Machine-learning estimates for known or invented materials:

Ba4Zn4HgGeTe5Se5 (P-1); ML-r²SCAN+rVV10 (remark: without LO-TO splitting); highest-frequency Γ mode without LO–TO splitting: 229 cm⁻¹
Hf5Si3 (I4/mcm, No. 140); ML-GGA-PBEsol; estimated band gap: 0.0 eV
Ni with Mn in solid solution (400 K); ML-r2SCAN meta-GGA; segregation free energy at grain boundaries (ΔF_seg): -0.2 eV
Na8SnSi6O18 (R-3m, No. 166), (0001) surface plane; ML-r2SCAN meta-GGA; specific surface energy: 0.9 J/m²
MoMn5In4 (P4/mmm, No. 123); ML-r2SCAN meta-GGA; plasma frequency: 3.4 eV
Sr3ScSb3 (P21/c, No. 14), (001) surface plane; ML-r2SCAN meta-GGA; r²SCAN adsorption energy of O: -0.5 eV
Ca3AlW3N6 (R3m); ML-GGA-PBEsol; G: 133 GPa
BaPd2O4 (I41/a, No. 88), neutral Pd monovacancy, palladium-rich environment; ML-r2SCAN meta-GGA; defect formation enthalpy ΔH_f: 2.5 eV